Rough figures, taken from calculations and perturbed at random.

Result for sulfur in gold at 600 K, approximate r²SCAN level, Gibbs energy of GB segregation: -0.91 eV.
The Gibbs energy of GB segregation for sodium in aluminum at 400 K, according to approximate r²SCAN, is -1.10 eV.
Question: For Sr in Cu at 700 K, what is the Gibbs energy of GB segregation in approximate r²SCAN? Answer: about -1.95 eV.
The table lists the approximate r²SCAN Gibbs energy of GB segregation for palladium in rhodium at 450 K as -0.31 eV.
Method: approximate r²SCAN; property: Gibbs energy of GB segregation; structure: tellurium in molybdenum at 500 K; value: -1.39 eV.
Note that the approximate r²SCAN Gibbs energy of GB segregation for lanthanum in cobalt at 650 K is about -2.8 eV.
Applied to gallium in ruthenium at 800 K, approximate r²SCAN gives the Gibbs energy of GB segregation as -0.46 eV.
With exchange and correlation described by approximate r²SCAN, the Gibbs energy of GB segregation for chlorine in platinum at 450 K is -0.86 eV.
For the Gibbs energy of GB segregation of chromium in nickel at 650 K, approximate r²SCAN yields -0.17 eV.
Density functional theory with approximate r²SCAN puts the Gibbs energy of GB segregation for Ge in Pt at 650 K at -0.55 eV.
The Gibbs energy of GB segregation obtained with approximate r²SCAN for rhodium in palladium at 900 K is about -0.25 eV.
The approximate r²SCAN value of the Gibbs energy of GB segregation for yttrium in palladium at 750 K is -0.45 eV.
